Predictions of a model fitted to DFT for possibly hypothetical materials (not first-principles results)

formula; symmetry; system; functional; remark; result
Cs2Y2NpS6; C2/m; temperature: 300; ML-r2SCAN+rVV10; -; r2SCAN-BTE orientationally averaged lattice thermal conductivity at 300 K in the isotopically pure limit 2.35 W/mK
Ge47In6S5Se42 glass; -; -; ML-DFT (r2SCAN); a learned potential made the glass; ε(0) 23.2
barium zirconium oxide Ba3Zr2O7; No. 42; zirconium self-interstitial (Zr_{i}), in the growth that favours it most; ML-r2SCAN with HSE06 band edges; further charges may be stable; formation energy ΔEf with the Fermi level at the center of the bandgap -0.49 eV
calcium magnesium cadmium sulfide Ca4Mg2Cd3S9; No. 9; -; ML-r2SCAN+rVV10, averaged at 300 K; -; average effective mass of holes 2.34 m_e
Ti(Cr) alloy at 600 K; -; -; ML-DFT (r2SCAN); -; grain boundary segregation free energy -0.19 eV
Co7SiBi2Pd6; No. 66; -; ML-r2SCAN, quasi-harmonic to first order; -; direction-averaged linear expansion coefficient αL(300 K) computed with the r2SCAN functional 15.0 10⁻⁶/K
TcSnMo2W2O16; No. 148; -; ML-r2SCAN+U; -; predicted E_gap 1.62 eV
palladium diselenide monolayer in contact with ruthenium aluminide (110); -; -; ML-r2SCAN+rVV10; -; Wad (unrelaxed) 3.59 J/m^2
magnesium beryllium oxide Mg3BeO4; No. 31; scandium-for-magnesium substitution (Sc_{Mg}); ML-hybrid DFT (HSE06); further charges may be stable; ε(+/0) − Ev 5.61 eV
Sc-Co-Ga compound Sc3Co4Ga2; No. 12; -; ML-DFT (r2SCAN); -; predicted E_gap 0.00 eV
Rb3Sc18Si2Se20; P-31m; (10-11) surface; ML-BEEF-vdW, on RPBE's structures; -; E_ads(O) from BEEF-vdW -1.89 eV
Pt3Mg on amorphous alumina, with 4.5 O/nm² at the interface; -; -; ML-DFT (r2SCAN); "a learned potential made the glass; this method failed a lab check"; effective workfunction Φ_eff 5.42 eV